SrNiPdGa5 (Imm2) by ML-DFT-r2SCAN => ρ_0λ product 16.8 ×10⁻¹⁶ Ω m²
Y5Ir6In11 (Cmmm) by ML-DFT-r2SCAN => ρ_0λ product 26.3 ×10⁻¹⁶ Ω m²